Output of a DFT surrogate for known or invented materials (not calculations):

We ran ML-r²SCAN on Sc₃HoGd₂O₉ (No. 72) (remark: 4f levels left out) and found that its predicted band gap is 3.9 eV.
When SnGeS₄ (No. 50) is calculated with ML-r²SCAN+rVV10, the predicted band gap is 1.5 eV.
We ran ML-r²SCAN on YZn6Ga6 (Immm) and found that its predicted band gap is 0.0 eV.
When TiO₄Co₁₀Ga₅ (No. 166) is calculated with ML-r²SCAN, the predicted band gap is 0.0 eV.
We ran ML-r²SCAN on BaSc8Zn10N (C2/m) and found that its predicted band gap is 0.0 eV.
We ran ML-r²SCANh on BaH₄I₂O₁₀·2H₂O (No. 15) and found that its predicted band gap is 4.1 eV.
When VFe2P3F12 (Cm) is calculated with ML-r²SCAN+rVV10, the predicted band gap is 1.2 eV.
When BaSrGeS4 (P21/m) is calculated with ML-r²SCAN+rVV10, the predicted band gap is 2.8 eV.
We ran ML-r²SCAN on Rh₂V₃ (No. 213) and found that its predicted band gap is 0.0 eV.
We ran ML-r²SCAN+rVV10 on U₂Sc₃K₃Sb₆Te₁₈ (No. 12) and found that its predicted band gap is 0.5 eV.
We ran ML-r²SCAN on ZnNiCoGe (No. 216) and found that its predicted band gap is 0.0 eV.
We ran ML-r²SCAN on C₁₆H₁₂N₂O (No. 1) and found that its predicted band gap is 2.8 eV.
We ran ML-r²SCAN on Ga₄Co₃Sr₂Si (No. 115) and found that its predicted band gap is 0.0 eV.
We ran ML-r²SCAN+rVV10 on AsNTe (Cmce) and found that its predicted band gap is 0.0 eV.
We ran ML-r²SCAN on ZrHf₂YN₄ (No. 11) and found that its predicted band gap is 0.0 eV.
We ran ML-r²SCAN+rVV10 on CuNb₃TaS₈ (No. 13) and found that its predicted band gap is 0.0 eV.
When In₈Co₂Mn (No. 187) is calculated with ML-r²SCAN, the predicted band gap is 0.0 eV.
When MnHgTe₃O₁₂ (No. 3) is calculated with ML-r²SCAN, the predicted band gap is 1.8 eV.
When ZrScMnO₅ (No. 9) is calculated with ML-r²SCAN+U, the predicted band gap is 1.6 eV.
When Bi2Mo5Sn17O48 (P1) is calculated with ML-r²SCANh, the predicted band gap is 1.5 eV.
We ran ML-optB86b-vdW on Dy₅BS₄ (No. 19) (remark: 4f levels left out) and found that its predicted band gap is 0.0 eV.
We ran ML-r²SCAN on IrRa₂O₆ (No. 186) and found that its predicted band gap is 0.0 eV.
We ran ML-r²SCAN on Ca8Y5Sc7Zn11Ga7 (F-43m) and found that its predicted band gap is 0.0 eV.
We ran ML-r²SCAN on MgPd₂Hf (No. 123) and found that its predicted band gap is 0.0 eV.
When Rh₂Ru₂Fe₃Cr (No. 79) is calculated with ML-r²SCAN, the predicted band gap is 0.0 eV.
When Os₂CoTc (No. 59) is calculated with ML-r²SCAN, the predicted band gap is 0.0 eV.
When AlWNb₁₄ (No. 123) is calculated with ML-r²SCAN, the predicted band gap is 0.0 eV.
When Y2AgAl (Fm-3m) is calculated with ML-r²SCAN, the predicted band gap is 0.0 eV.
We ran ML-r²SCAN+rVV10 on (N₂H₆)(C₂O₂N₈) (No. 2) and found that its predicted band gap is 3.3 eV.
When KMg₃H₂As₃O₁₂ (No. 15) is calculated with ML-r²SCAN, the predicted band gap is 4.5 eV.
We ran ML-r²SCAN on Co₂Hf₃ (No. 71) and found that its predicted band gap is 0.0 eV.
We ran ML-r²SCAN on BaAl3Ge (P4/mmm) and found that its predicted band gap is 0.0 eV.